Estimates, from a fitted model

# ML-estimated band gap [electronvolts]; ML-estimated low-frequency dielectric constant
In0.6Ga0.4Se (space group P-6m2, No. 187), 1.5 11
CaSiAg2Se4, 1.7 13
GaSb0.91As0.09, 0.65 16
CdFe4NiO8, 1.9 15
Nb0.02Ta0.98FeSb, 0.9 34
K0.25Cs0.75H, 4.2 11
BiAs3(PbO4)3, 3.3 33
Na2Pt(NO3)6, 2.9 5.2
Ag2ZnGeSe4, 1.6 10
KNb0.05V0.95Cu2S4, 1.5 8
CuC0.952S0.99N0.952Br0.01, 3.8 5.2
Nb0.82Al0.18O2, 0.8 27
RbZnBr3, 4.9 7.0
Sr2MoS5, 2.0 14
CsNi0.3Pd0.7I3, 0.8 8
Ba2AsSb0.9In0.1Se5, 1.5 27